Q: What does ML-r²SCAN+rVV10 give for a (111)-oriented surface of potassium cerium thorium selenide K₃Ce₂ThSe₆ in C2/m, No. 12?
A: The work function is 2.3 eV.

Task: estimate the ML-r²SCAN+rVV10, without spin-orbit coupling, averaged at 300 K, over all directions result for Rb₅Na₂Ag₈V₅O₂₀ in C2, No. 5.
Answer: mean hole mass 2.0 mₑ

Task: estimate the ML-HSE result for YSc22MoSe24S24 in P1.
Answer: predicted band gap 1.5 eV

Task: estimate the ML-r²SCAN+rVV10 result for I4/mcm CuAl2(110) on I-42d SiO2(001) (remark: this method failed a lab check).
Answer: work of separation 1.8 J/m²

Q: What does ML-r²SCAN+rVV10 give for the CrPSe₄ homobilayer (remark: this method failed a lab check)?
A: The work of separation is 0.27 J/m².

Task: estimate the ML-GGA-PBEsol result for a (301)-oriented surface of zirconium germanide Zr₃Ge₂ in P4/mbm, No. 127.
Answer: surface energy 2.0 J/m2

Task: estimate the ML-r²SCAN result for ThNi2Zn9 in I41/amd.
Answer: formation energy -0.3 eV/atom

Q: What does ML-GGA-PBEsol give for InTi2Ru in Cmcm?
A: The formation energy is -0.4 eV/atom.